| Crystal | Theory | Remark | Barrier height ΦBn [eV] |
|---|---|---|---|
| WC-type MoP(0001)/tetragonal HfO₂(100) Schottky contact | ML-r2SCAN+rVV10 with HSE06 band edges | this method failed a lab check | 2.03 |
| cubic YMg(100)/cubic CaO(100) Schottky contact | ML-r2SCAN+rVV10 with HSE06 band edges | this method failed a lab check | 0.80 |
| cubic LaTe(100)/hexagonal AlN(101̄0) Schottky contact, coincidence cell 2 | ML-r2SCAN+rVV10 with HSE06 band edges | this method failed a lab check | 2.18 |
| cubic VN(100)/trigonal La₂O₃(0001) Schottky contact | ML-r2SCAN+rVV10 with HSE06 band edges | this method failed a lab check | 1.92 |
| Pm-3m Ni3Si(100) on Fm-3m Rb2O(111) | ML-r2SCAN+rVV10 with HSE06 band edges | this method failed a lab check | 2.05 |
| Fm-3m Pt(111) on I4mm BaSrTi2O6(110) [perovskite (100)] | ML-r2SCAN+rVV10 with HSE06 band edges | this method failed a lab check | 0.70 |
| tetragonal FePt(100)/hexagonal BN(0001) Schottky contact, coincidence cell 2 | ML-r2SCAN+rVV10 with HSE06 band edges | this method failed a lab check | 2.15 |
| P63/mmc Zr(0001) on P-3m1 Ho2O2Se(0001) | ML-r2SCAN+rVV10 with HSE06 band edges | this method failed a lab check; 4f levels left out | 0.66 |
| tetragonal W₅Si₃(110)/monoclinic MnPS₃(001) Schottky contact | ML-r2SCAN+rVV10 with HSE06 band edges | this method failed a lab check | 1.14 |
| tetragonal NbAs(001)/tetragonal ZnGeP₂(110) Schottky contact | ML-r2SCAN+rVV10 with HSE06 band edges | this method failed a lab check | 1.24 |
| fcc Rh(111)/rock-salt AgI(111) Schottky contact | ML-r2SCAN+rVV10 with HSE06 band edges | this method failed a lab check | 0.98 |
| P63/mmc Hf(10-10) on Cmme Pb2OClF(010) | ML-r2SCAN+rVV10 with HSE06 band edges | this method failed a lab check | 0.74 |
| Cmcm TiSi2(001) on Pmn21 AgCd2GaS4(100) | ML-r2SCAN+rVV10 with HSE06 band edges | this method failed a lab check | 0.38 |
| Pnnm CrB4(100) on I41/amd ZrSiO4(110) | ML-r2SCAN+rVV10 with HSE06 band edges | this method failed a lab check | 1.66 |
| monoclinic Nb₂Se(001)/orthorhombic CuSbS₂(001) Schottky contact | ML-r2SCAN+rVV10 with HSE06 band edges | this method failed a lab check | 0.52 |
| cubic RhSi(100)/rock-salt MgO(100) Schottky contact | ML-r2SCAN+rVV10 with HSE06 band edges | this method failed a lab check | 3.18 |